Sc4Rh3Ag (P4/mmm)
functional: ML-r2SCAN
E_f: -0.86 eV per atom

Pd(111) on top of MgSiN2(010) (β-NaFeO2 structure)
functional: ML-r2SCAN+rVV10
remark: this method failed a lab check
separation work: 2.06 J m⁻²

(ZnO)0.599(In2O3)0.274(HfO2)0.127 glass
functional: ML-r2SCAN+rVV10
remark: a learned potential made the glass
formation energy per atom: -1.92 eV per atom

CsTaF6 (P2/c)
functional: ML-r2SCAN
compression modulus: 16.3 GPa

Tc2Se3S (P-1), temperature: 300
functional: ML-r2SCAN+rVV10
κ_L (avg., isotopically pure, 300 K, r2SCAN-BTE): 23.0 W m-1 K-1

Nb(110) contact to monolayer MoTe2
functional: ML-r2SCAN+rVV10 with HSE06 band edges
remark: this method failed a lab check
E_c − E_F at the interface: 0.62 eV

CsNb3O7 (Pnma), O-site Rb (Rb_O), at the allowed chemical potentials that minimize its formation energy
functional: ML-r2SCAN with HSE06 band edges
remark: further charges may be stable
energy of defect formation with the Fermi level at the gap centre: 2.86 eV

CdCN2 (R-3m), Cd-site Ag (Ag_Cd)
functional: ML-HSE06
remark: further charges may be stable
acceptor ionization energy (-/0): 0.76 eV

Ca3Mg6Al8Zn3In3 (P-4)
functional: ML-r2SCAN
estimated electronic band gap: 0.00 eV

Sc4SnCSb (Cmcm), (010) surface plane
functional: ML-r2SCAN+rVV10
electron work function: 3.50 eV

RbCo2Cu2Bi2O8 (Cm)
functional: ML-PBEsol+U
remark: without LO-TO splitting
highest-frequency Γ mode without LO–TO splitting: 620 cm^-1

Ca2ThZrO6 (P2_1/c)
functional: ML-r2SCAN
static k value: 32.9

SmMoO4H (C2/m), neutral O vacancy, O-rich
functional: ML-r2SCAN
energy of formation: 4.87 eV

In22Si13Sb65 glass
functional: ML-r2SCAN+D3
remark: a learned potential made the glass
formation energy per atom: -0.14 eV per atom

Sr2Sn3O8 (R-3m)
functional: ML-r2SCAN
compression modulus: 117 GPa

Fr8BeHg3Se8 (Fmm2)
functional: ML-HSE06
electronic dielectric constant: 4.26

Be2Si2As3P (C2), T = 300 K
functional: ML-r2SCAN
monoisotopic lattice thermal conductivity: 94 W m-1 K-1

SrMgZnAu4 (C2)
functional: ML-r2SCAN
unscreened plasma frequency: 4.68 eV

Ca3Ga2P4 (C2/c), interchange of one Ca atom and one Ga atom, charge: 0
functional: ML-r2SCAN
formation energy of a close antisite pair: 2.82 eV

NaCrHfS4 (Cm), T = 300 K
functional: ML-r2SCAN
monoisotopic lattice thermal conductivity: 2.90 W m-1 K-1

In (I4/mmm), dilute V solute
functional: ML-r2SCAN
E_sol relative to the pure solute element: 0.76 eV

junction between GaAs1−xPx (x = 0.1875) and InxAl1−xP (x = 0.125) grown on GaAs0.4375P0.5625(110)
functional: ML-HSE06 + SOC
remark: this method failed a lab check
band offset VBM(first layer) − VBM(second layer): 1.02 eV

KBi4Ag3Mo8O32 (P-1), (1-10) surface
functional: ML-r2SCAN
surface energy: 0.35 J m⁻²

Cd2SSe (Pmn21)
functional: ML-r2SCAN
remark: without LO-TO splitting
highest-frequency Γ mode without LO–TO splitting: 271 cm^-1

junction between NaNbxSb1−xO3 (x = 0.5) and CaHfO3 grown on AgNbO3(001)
functional: an ML model of a dielectric-dependent hybrid + SOC
remark: this method failed a lab check
band offset VBM(first layer) − VBM(second layer): -0.13 eV

ErHgAu (P6_3/mmc), (11-20) surface plane
functional: ML-r2SCAN
surface energy: 1.03 J m⁻²

amorphous Sb54Ti37Ta9 oxynitride with 22% N
functional: ML-r2SCAN
remark: a learned potential made the glass
formation energy per atom: -1.89 eV per atom

La3SbI3 (I4_132)
functional: ML-r2SCAN+rVV10
E_f: -1.57 eV per atom

fcc Pt(100) on a cubic HfN(100) substrate, fit 2
functional: ML-r2SCAN+rVV10
remark: this method failed a lab check
ideal work of separation (W_sep): 4.46 J m⁻²

NaV3O8 (Ibam)
functional: ML-HSE06
electronic dielectric constant: 4.28

Cs2MoI2Br4 (C2/m)
functional: ML-HSE06
estimated electronic band gap: 1.06 eV

NiZrWN4 (P4_122)
functional: ML-HSE06
estimated electronic band gap: 1.98 eV